formula, space group, system, functional, remark, result
Bi2CuVO7, P-1, -, ML-r²SCAN+U, -, modulus of elasticity in shear 34.7 GPa
TiAlDyCaO6, P4_2/mmc, (100) face, ML-DFT (r2SCAN), -, surface energy σ 1.54 J/m²
Zn4Pd2Ca3, C2/m, -, ML-DFT (r2SCAN), -, estimated band-gap energy 0.00 eV
KCuS, Pnma, interstitial H, ML-hybrid DFT (HSE06), further charges may be stable, (0/+1) charge transition level above the VBM 1.05 eV
bilayer FeBr2, -, -, ML-r²SCAN+rVV10, this method failed a lab check, work of separation 0.214 J/m²
PdZr, Pm-3m, (100) face, ML-DFT (r2SCAN), -, vacuum work function 4.32 eV
P10H8N6O7, P-1, -, ML-r²SCAN+rVV10, -, effective mass of electrons 4.4 m_e
Sn2Al2Mg2O9, Pbcn, -, ML-DFT (r2SCAN), -, ε(0) 9.8